Machine-learning estimates, not calculations

At the surrogate r2SCAN+rVV10 level, P63/mmc Zn(0001) on Fm-3m BaF2(111) (remark: this method failed a lab check: work of separation) shows a work of separation of 0.5 J/m².
At the surrogate r2SCAN+rVV10 level, CdTe(111)A/cubic ZrO2(111) shows a work of separation of 0.4 J/m².
At the surrogate r2SCAN+rVV10 level, NbSi2(0001)/Be(0001) shows a work of separation of 3 J/m².
According to surrogate r2SCAN+rVV10, NdGa2(10-11)/CsICl2(01-12) (remark: this method failed a lab check: work of separation) has a work of separation of 1.5 J/m².
At the surrogate r2SCAN+rVV10 level, ScGe(010)/RbSmS2(11-20) (remark: this method failed a lab check: work of separation) shows a work of separation of 1 J/m².
According to surrogate r2SCAN+rVV10, Zr(10-10)/MoC(10-10) has a work of separation of 5.4 J/m².
At the surrogate r2SCAN+rVV10 level, CuScO2(11-20)/NaCl(100) shows a work of separation of 0.7 J/m².
At the surrogate r2SCAN+rVV10 level, RhSi(100)/β-MoTe2(001) shows a work of separation of 0.8 J/m².
At the surrogate r2SCAN+rVV10 level, Fm-3m Ca(111) on P4/nmm HfSiS(001) shows a work of separation of 1.3 J/m².
According to surrogate r2SCAN+rVV10, NbB(010)/Ba2ZrS4(001) (remark: this method failed a lab check: work of separation) has a work of separation of 1.6 J/m².
According to surrogate r2SCAN+rVV10, Co2MnSn(100)/Y3Ge5(001) has a work of separation of 4 J/m².
According to surrogate r2SCAN+rVV10, Rh(001) on Li2O(110) (antifluorite structure) (remark: this method failed a lab check: a work of adhesion's change between two substrates) has a work of separation of 1.6 J/m².